Neural-network predictions for known or invented materials:

tetragonal TiAl3(112) on a cubic Li2Te(111) substrate was studied in ML-r2SCAN+rVV10 with HSE06 band edges (remark: this method failed a lab check), where its electron barrier equals 1.22 eV.
tetragonal TiAlN2(001) [rock salt (100)] on a monoclinic Y2MoO6(100) substrate was studied in ML-r2SCAN+rVV10 with HSE06 band edges (remark: this method failed a lab check), where its electron barrier equals 0.49 eV.
cubic HfN(100) on a cubic CaSe(100) substrate was studied in ML-r2SCAN+rVV10 with HSE06 band edges (remark: this method failed a lab check), where its electron barrier equals 0.09 eV.
Within ML-r2SCAN+rVV10 with HSE06 band edges, orthorhombic V2C(110) on a cubic AlSb(110) substrate (remark: this method failed a lab check) is found to have an electron barrier of 0.97 eV.
Within ML-r2SCAN+rVV10 with HSE06 band edges, hexagonal Hf(10-11) on a cubic Rb3AuO(110) substrate (remark: this method failed a lab check) is found to have an electron barrier of 0.53 eV.
cubic ErAs(100) on a tetragonal AlGaAs2(001) [zincblende (100)] substrate was studied in ML-r2SCAN+rVV10 with HSE06 band edges (remark: this method failed a lab check; 4f levels left out), where its electron barrier equals 1.45 eV.
trigonal SiTe2(0001) on a trigonal CaMg2Sb2(0001) substrate was studied in ML-r2SCAN+rVV10 with HSE06 band edges (remark: this method failed a lab check), where its electron barrier equals 1.36 eV.
cubic RuAl(100) on a rhombohedral KYS2(10-11) substrate was studied in ML-r2SCAN+rVV10 with HSE06 band edges (remark: this method failed a lab check), where its electron barrier equals 0.80 eV.